Within ML-r2SCAN+rVV10 with HSE06 band edges, Pnma SnSe(100) on Cmc21 BaZnF4(110) is found to have a valence-band offset (SnSe minus BaZnF₄) of 4.00 eV.
Fm3̄m Ar(100) on top of P4/nmm BaZrN₂(001) was studied in ML-r2SCAN+rVV10 with HSE06 band edges, where its valence-band offset (Ar minus BaZrN₂) equals -7.25 eV.
Within ML-r2SCAN+rVV10 with HSE06 band edges, I4/mcm BaTe₂(101) on top of I4̄ ZnAl₂Te₄(100) is found to have a valence-band offset (BaTe₂ minus ZnAl₂Te₄) of 0.88 eV.
Within ML-r2SCAN+rVV10 with HSE06 band edges, Pnma Ca3SiO(001) on Fm-3m CaF2(110) is found to have a valence-band offset (Ca₃SiO minus CaF₂) of 7.04 eV.
Within ML-r2SCAN+rVV10 with HSE06 band edges, Fd3̄m MgRh₂O₄(100) on top of R3̄c AlF₃(101̄4) is found to have a valence-band offset (MgRh₂O₄ minus AlF₃) of 4.75 eV.
Fm3̄m KBr(110) on top of I4₁/amd TiO₂(101) was studied in ML-r2SCAN+rVV10 with HSE06 band edges, where its valence-band offset (KBr minus TiO₂) equals 0.96 eV.
Within ML-r2SCAN+rVV10 with HSE06 band edges, P4/nmm AgLaOS(001) on top of P4₂/mnm NiF₂(110) is found to have a valence-band offset (AgLaOS minus NiF₂) of 3.61 eV.
C2/c SrAl₄O₇(110) on top of R3̄m NaHoS₂(101̄4) was studied in ML-r2SCAN+rVV10 with HSE06 band edges (remark: 4f levels left out), where its valence-band offset (SrAl₄O₇ minus NaHoS₂) equals -1.74 eV.
P4/nmm SrHCl(001) on top of P4₂/mnm NiF₂(100) was studied in ML-r2SCAN+rVV10 with HSE06 band edges, where its valence-band offset (SrHCl minus NiF₂) equals 2.25 eV.
Within ML-r2SCAN+rVV10 with HSE06 band edges, Pmmm KAuO2(001) on P-3m1 La2O2S(0001) is found to have a valence-band offset (KAuO₂ minus La₂O₂S) of 1.90 eV.
Within ML-r2SCAN+rVV10 with HSE06 band edges, Fm-3m RbF(100) on Pmmn AlSCl(001) is found to have a valence-band offset (RbF minus AlSCl) of 0.46 eV.
Fd3̄m C(110) on top of I4₁/amd YVO₄(100) was studied in ML-r2SCAN+rVV10 with HSE06 band edges, where its valence-band offset (C minus YVO₄) equals 2.13 eV.